Neural-network predictions for possibly hypothetical materials.

| formula | symmetry | theory | result |
|---|---|---|---|
| AlBeZnHgCdTe5 | P2, monoclinic | ML-r2SCAN | electronic dielectric permittivity εel (r2SCAN meta-GGA) 8 |
| AgMgGaS3 | Cc | ML-HSEsol | static relative permittivity 8 |